# Properties predicted by machine learning for known or invented materials (not calculations)

compound; functional; remark; work of separation [J/m²]
cesium oxide (10-14) (R-3m) grown on scandium niobate (010) (P2/c); ML-r²SCAN+rVV10; this method failed a lab check; 0.98
P21/c BaO2H2(001) on R-3 ZnTiO3(0001); ML-r²SCAN+rVV10; this method failed a lab check; 1.24
rubidium chloride (100) (Fm-3m) grown on AgCu2PS4(010) (Pmn21); ML-r²SCAN+rVV10; this method failed a lab check; 0.26
SrPd5(10-10) (P6/mmm) grown on magnesium chloride (0001) (P-3m1); ML-r²SCAN+rVV10; this method failed a lab check; 0.37
Fm-3m Cu(110) on Pm-3m PaIr3(100); ML-r²SCAN+rVV10; this method failed a lab check; 4.17
Ti3AlN(100) (Pm-3m) grown on Bi2TeO6(010) (Cmce); ML-r²SCAN+rVV10; this method failed a lab check; 4.11
zinc diphosphide (001) (P43212) grown on SrPd2(111) (Fd-3m); ML-r²SCAN+rVV10; this method failed a lab check; 1.70
I41/amd YSi2(103) on P-3m1 CaMg2Sb2(10-11); ML-r²SCAN+rVV10; this method failed a lab check; 0.70
cesium peroxide (010) (Immm) grown on silicon(110) (Fd-3m); ML-r²SCAN+rVV10; this method failed a lab check; 1.02
platinum silicide (100) (Pnma) grown on lithium hydride (100) (Fm-3m), coincidence cell 2; ML-r²SCAN+rVV10; this method failed a lab check; 1.33
hafnium ditelluride (0001) (P-3m1) grown on cadmium selenide (110) (F-43m); ML-r²SCAN+rVV10; this method failed a lab check; 0.22
tantalum diantimonide (001) (C2/m) grown on AlGaAs2(100) (P-4m2) [zincblende (110)]; ML-r²SCAN+rVV10; this method failed a lab check; 1.87
Pm-3m LuPd(111) on P42/nmc ZrO2(101); ML-r²SCAN+rVV10; this method failed a lab check; 1.84
P42/mnm SnO2(110) on Fm-3m ScN(100); ML-r²SCAN+rVV10; this method failed a lab check; 1.12
molybdenum(100) (Im-3m) grown on tellurium(10-10) (P3121); ML-r²SCAN+rVV10; this method failed a lab check; 3.33
indium(101) (I4/mmm) grown on gadolinium tantalate (001) (P2/c); ML-r²SCAN+rVV10; this method failed a lab check; 0.46